# Output of a DFT surrogate for possibly hypothetical materials (not calculations)

[ML-r2SCAN+rVV10] ScLaSe3(100) (space group Pnma): ionization potential = 5.8 eV
[ML-HSE06 + SOC] Si0.375Ge0.625/Si0.875Ge0.125 heterojunction, strained to Ge (001) (remark: this method failed a lab check): hole barrier from the first layer into the second = 0.2 eV
[ML-r2SCAN] Sm2GeO5 (space group C2/c), neutral oxygen vacancy (V_O), O-rich: formation energy = 3.9 eV
[ML-r2SCAN+D3] amorphous Ga0.49Ge0.4Sb0.11 (remark: a learned potential made the glass): formation energy = -0.2 eV/atom